1. orthorhombic Al1 Ba3 F9 (space group Pnma): ML-r2SCAN meta-GGA hole effective mass 14.4 mₑ
2. Na2UWO6 (space group I4/mmm): ML-r²SCAN+U hole effective mass 2.84 mₑ
3. triclinic Ca2 Mo3 O8 (space group P-1): ML-r²SCAN+U hole effective mass 5.7 mₑ
4. rhombohedral O3 Rb1 Sb1 (space group R-3): ML-r²SCAN+rVV10 hole effective mass 8.5 mₑ
5. Cs4Cu2AgIrBr2Cl8 (space group R3): ML-r²SCAN+rVV10 hole effective mass 4.5 mₑ
6. monoclinic Al2 Mg1 O6 Te1 (space group C2/c): ML-r2SCAN meta-GGA hole effective mass 3.7 mₑ
7. triclinic Cr1 Hf1 Mo1 S6 (space group P-1): ML-r²SCAN+U hole effective mass 1.70 mₑ
8. monoclinic Cl2 Co1 Fe2 O8 Te3 (space group P21/m): ML-r²SCAN+U hole effective mass 6.7 mₑ